ML-r²SCAN+rVV10 predicts that the bismuth tungsten oxide Bi6WO12 (space group #148) (temperature: 300) has an isotropic average of the lattice thermal conductivity tensor at 300 K without isotopic disorder (phonon Boltzmann equation, r2SCAN meta-GGA) of 2.0 W/m-K.
ML-r²SCAN+rVV10 gives the potassium lanthanum platinum sulfide K2La2Pt3S7 (space group #109) (300 K) a monoisotopic lattice thermal conductivity of 1.3 W/m-K.
ML-r²SCAN+rVV10 predicts that Ga4CdAs4S (space group #160) (300 K) has a monoisotopic lattice thermal conductivity of 17 W/m-K.
ML-r2SCAN predicts that Ac6UO12 (space group R-3) (at 300 K) has a monoisotopic lattice thermal conductivity of 4 W/m-K.
ML-r²SCAN+rVV10 gives Cs6Ba2AgSn2Pb4Au (space group P-1) (temperature: 300) an isotropic average of the lattice thermal conductivity tensor at 300 K without isotopic disorder (phonon Boltzmann equation, r2SCAN meta-GGA) of 0.26 W/m-K.
ML-r2SCAN gives LiZr2P3O12 (space group #14) (temperature: 300) an isotropic average of the lattice thermal conductivity tensor at 300 K without isotopic disorder (phonon Boltzmann equation, r2SCAN meta-GGA) of 1.9 W/m-K.
ML-r2SCAN predicts that LaP3N6 (space group #43) (temperature: 300) has an isotropic average of the lattice thermal conductivity tensor at 300 K without isotopic disorder (phonon Boltzmann equation, r2SCAN meta-GGA) of 12 W/m-K.
ML-r²SCAN+rVV10 gives ordered PbS0.5Se0.5 (space group #166) (temperature: 300) an isotropic average of the lattice thermal conductivity tensor at 300 K without isotopic disorder (phonon Boltzmann equation, r2SCAN meta-GGA) of 1.3 W/m-K.
ML-r2SCAN gives MnScInAlO6 (space group P31m) (at 300 K) a monoisotopic lattice thermal conductivity of 8 W/m-K.
ML-r²SCAN+rVV10 gives SnSiTe3 (space group #5) (temperature: 300) an isotropic average of the lattice thermal conductivity tensor at 300 K without isotopic disorder (phonon Boltzmann equation, r2SCAN meta-GGA) of 0.7 W/m-K.
ML-r2SCAN predicts that CuGe2P3 (space group #9) (300 K) has a monoisotopic lattice thermal conductivity of 34 W/m-K.
ML-r2SCAN predicts that the barium yttrium manganese sulfide BaY2MnS5 (space group #140) (300 K) has a monoisotopic lattice thermal conductivity of 1.3 W/m-K.
ML-r2SCAN gives Y3NaGeS7 (space group #173) (300 K) a monoisotopic lattice thermal conductivity of 1.8 W/m-K.
ML-r2SCAN gives LiNa3C4O8 (space group #14) an isotropic average of the lattice thermal conductivity tensor at 300 K without isotopic disorder (phonon Boltzmann equation, r2SCAN meta-GGA) of 1.2 W/m-K.
ML-r²SCAN+rVV10 gives the rubidium neodymium cadmium selenide RbNdCdSe3 (space group #63) an isotropic average of the lattice thermal conductivity tensor at 300 K without isotopic disorder (phonon Boltzmann equation, r2SCAN meta-GGA) of 1.1 W/m-K.
ML-r²SCAN+rVV10 gives the silver manganese indium telluride AgMn2InTe4 (space group #121) an isotropic average of the lattice thermal conductivity tensor at 300 K without isotopic disorder (phonon Boltzmann equation, r2SCAN meta-GGA) of 2.3 W/m-K.